Learned estimates of DFT results for possibly hypothetical materials (not calculations).

| formula | symmetry | theory | result |
|---|---|---|---|
| NiIr3 | I4/mmm | ML-DFT-r2SCAN | DOS at the Fermi level 0.93 per eV per atom |
| Y2FeAu3 | R-3m | ML-DFT-r2SCAN | electronic density of states at the Fermi level N(E_F) 0.63 per eV per atom |
| Ba2CuPd | #213 | ML-DFT-r2SCAN | largest local spin moment inside an integration sphere 0.10 Bohr magnetons |
| Cu9La2Mn3P7 | #174 | ML-DFT-r2SCAN | visible light transmission (VLT) through a 10 nm film 21.4 % |
| AsCoMnO6 | #15 | ML-r2SCAN+U | magnetic moment 0.318 μB/atom |
| ordered Zn0.5Mg0.5Se | #26 | ML-DFT-r2SCAN | position of the strongest infrared absorption band 269 1/cm |
| NaLiCdTe2 | Cmc21 | ML-r2SCAN+rVV10 | Young's modulus 31.7 GPa |
| As2BaSe4 | #9 | ML-DFT-HSE06 | predicted smallest direct gap including spin–orbit coupling (SOC) 1.98 eV |
| F16PbSn4Zn3 | #12 | ML-r2SCAN+rVV10 | density 5.49 g/cc |
| AgCdInSe3 | #9 | ML-r2SCAN+rVV10 | F_vib(298 K) -57 meV/atom |
| AsAuSr | #194 | ML-DFT-r2SCAN | density of states at the Fermi level with spin-orbit coupling 0.0244 per eV per atom |
| YbRu2O6 | P-31m | ML-DFT-r2SCAN | upper limit of the phonon spectrum 682 1/cm |